Machine-learning estimates, not calculations

According to ML-estimated r2SCAN+rVV10, SrTiO3(110) on AuI(001) has a work of separation per unit area of 0.23 J/m^2.
According to ML-estimated r2SCAN+rVV10, P-6m2 TaN(11-20) on Cmcm HfSi2(010) has a work of separation per unit area of 3.62 J/m^2.